Estimates from a network trained on simulations for materials that may not exist (not first-principles results)

We ran ML-r²SCAN with HSE06 band edges on antisite Ga on the Sc sublattice in ScGaO3 (C2) (in the growth environment that most promotes this defect) (remark: further charges may be stable) and found that its defect formation enthalpy with the Fermi energy at midgap is 0.28 eV. We ran an ML model of the study of a defect (r²SCAN+rVV10, against HSE06's band edges) on interstitial H in WBSe3 (R3m) (remark: further charges may be stable) and found that its defect formation energy E_f (E_F at midgap, most favorable chemical potentials) is 1.92 eV. When W on Ac's site in Ac6WO12 (R-3) (in the growth that favours it most) is calculated with ML-r²SCAN with HSE06 band edges (remark: further charges may be stable), the defect formation enthalpy with the Fermi energy at midgap is -0.08 eV. We ran ML-r²SCAN with HSE06 band edges on antisite Li on the Al sublattice in LiAlF2 (P-4m2) (in the growth environment that most promotes this defect) (remark: further charges may be stable) and found that its defect formation enthalpy with the Fermi energy at midgap is 0.66 eV. When Cl on the O site in Sc2O3 (C2/m) (in the growth environment that most promotes this defect) is calculated with ML-r²SCAN with HSE06 band edges (remark: further charges may be stable), the defect formation enthalpy with the Fermi energy at midgap is 0.20 eV. When a native Fe interstitial in Sb(FeF4)3 (P63/m) (in the growth environment that most promotes this defect) is calculated with ML-r²SCAN with HSE06 band edges (remark: further charges may be stable), the defect formation enthalpy with the Fermi energy at midgap is 0.90 eV. When antisite Ni on the Po sublattice in Nd2NiPoO6 (R3) (in the growth environment that most promotes this defect) is calculated with ML-r²SCAN with HSE06 band edges (remark: further charges may be stable), the defect formation enthalpy with the Fermi energy at midgap is -0.13 eV. When Br on O's site in HfV2O7 (Pa-3) (in the growth that favours it most) is calculated with ML-r²SCAN with HSE06 band edges (remark: further charges may be stable), the defect formation enthalpy with the Fermi energy at midgap is 0.29 eV. When antisite S on the In sublattice in Ag2InGaS4 (I-4) (in the growth environment that most promotes this defect) is calculated with ML-r²SCAN with HSE06 band edges (remark: further charges may be stable), the defect formation enthalpy with the Fermi energy at midgap is 2.17 eV. We ran ML-r²SCAN+rVV10 with HSE06 band edges on O on the Br site in ThNBr (P4/nmm) (in the growth environment that most promotes this defect) (remark: further charges may be stable) and found that its defect formation enthalpy with the Fermi energy at midgap is 2.00 eV. When Nb on Te's site in Te7O6F30 (R-3) is calculated with an ML model of the study of a defect (r²SCAN+rVV10, against HSE06's band edges, with one trapped carrier's self-interaction removed) (remark: further charges may be stable), the defect formation energy E_f (E_F at midgap, most favorable chemical potentials) is 2.18 eV. When H in an interstitial position in Y2Te2S (R-3m) (in the growth environment that most promotes this defect) is calculated with ML-r²SCAN+rVV10 with HSE06 band edges (remark: further charges may be stable), the defect formation enthalpy with the Fermi energy at midgap is 1.43 eV. When Cl on O's site in GdBi3O6 (R-3m) (in the growth that favours it most) is calculated with ML-r²SCAN with HSE06 band edges (remark: further charges may be stable), the defect formation enthalpy with the Fermi energy at midgap is 1.37 eV. We ran ML-r²SCAN with HSE06 band edges on Ti on Al's site in AlAs (P63mc) (in the growth that favours it most) (remark: further charges may be stable) and found that its defect formation enthalpy with the Fermi energy at midgap is 1.72 eV. When interstitial H in Ca3MgSnTe5 (P3m1) is calculated with an ML model of the study of a defect (r²SCAN+rVV10, against HSE06's band edges, with one trapped carrier's self-interaction removed) (remark: further charges may be stable), the defect formation energy E_f (E_F at midgap, most favorable chemical potentials) is 1.23 eV. We ran ML-r²SCAN with HSE06 band edges on Ti on Mg's site in MgTi2O2(AsO4)2 (P-1) (in the growth that favours it most) (remark: further charges may be stable) and found that its defect formation enthalpy with the Fermi energy at midgap is -0.37 eV.